At the ML-B3LYP level, triclinic In1 O24 Sn7 Zr8 [P1] shows a theoretical density of 5.83 g/cm3.
At the ML-r2SCAN meta-GGA level, PdBa4 [C2/m] shows an unscreened free-electron (Drude) plasma energy of 1.89 eV.